Compound  Symmetry  Case  Method  Result
PtTe4  P2/m  (102) surface  ML-r2SCAN+rVV10  work function 4.79 eV
Pnnm InS(100)/P4₂/mnm MnO₂(110) heterostructure  -  -  ML-r2SCAN+rVV10 with HSE06 band edges  valence offset (film less substrate) 0.65 eV